The ML-estimated band gap E_g associated with Cd₀.₀₈Hg₀.₉₂Te is 0.03 eV.
The ML-estimated band gap E_g associated with Zr₀.₇Ru₀.₃O₂ (No. 166) is 1.41 eV.
The ML-estimated shear modulus associated with Nb12Cr3Si10 is 122 gigapascals.
The ML-estimated bulk modulus associated with Li₂SO₃ is 38.4 gigapascals.
The ML-estimated bulk modulus associated with K₂SeF₆ (No. 225) is 21.9 gigapascals.
The ML-estimated mean atomic volume associated with AgV₂TbK₂O₈ is 14.94 Å³/atom.
The ML-estimated band gap E_g associated with Cd₀.₀₉Hg₂.₉₁C₂N₄Cl₂ is 3.04 eV.
The ML-estimated mean atomic volume associated with NbAgP4O13 is 13.36 Å³/atom.
The ML-estimated elastic stiffness constant C11 associated with CrAlCa₃SiO₈ is 202 GPa.
The ML-estimated band gap E_g associated with In₁.₉Ga₀.₁CuS₃.₅ is 1.91 eV.
The ML-estimated highest phonon frequency associated with BaCo₂P₁.₉₃V₀.₀₇O₈ is 1165 cm-1.
The ML-estimated shear modulus associated with SrRbFe4As4 is 32.6 gigapascals.
The ML-estimated mean atomic volume associated with Cu₃N₁₀ is 13.15 Å³/atom.
The ML-estimated elastic stiffness c_33 associated with CeRh₂Si₁.₈Ge₀.₂ is 219 GPa.
The ML-estimated band gap E_g associated with Pb₀.₆₆Sr₀.₃₄O is 3.18 eV.
The ML-estimated elastic stiffness constant C11 associated with SeC is 8.3 GPa.